Rough figures, taken from calculations and perturbed at random

approximate r2SCAN gives migration of interstitial H in TiN [Fm-3m] (rock-salt) a migration barrier (in all three dimensions) of 0.86 eV.

approximate HSE predicts that vanadium migration by the interstitial mechanism in MgO [Fm-3m] (rock-salt, charge +2, unpaired electrons: 3) (remark: In r2SCAN a form with the displaced host atom further from the guest, or the host further rearranged, lies up to 0.2 eV below the lowest compact form) has a migration barrier (in all three dimensions) of 1.13 eV.